Learned estimates of DFT results for possibly hypothetical materials (not calculations).

ML-r²SCAN predicts that Sc2TiCN2 in I4/mmm has a plasma energy in r2SCAN of 2.4 eV.
ML-r²SCAN gives the SiO2–Ti3Pd interface (remark: a learned potential made the glass; this method failed a lab check) an effective work function of 3.9 eV.